Estimates, from a fitted model

Columns: ML-estimated bulk modulus [GPa]; ML-estimated α_L [ppm/°C]; ML-estimated heat of formation [eV per atom]
Ho4FePd3: 90, 13.7, -0.69
Tm4Pt2I2O9: 110, 12.1, -2.6
Ca3Al2Ge6O18: 120, 6.4, -2.6
Mn0.51Cd0.49S: 60, 5.6, -0.9
Ca(OsSb3)4: 110, 10.0, -0.20
Sr3Pb: 22, 23.7, -0.48
F2: 4.0, 44.1, -0.22
platinum monohydride: 210, 11.7, 0.09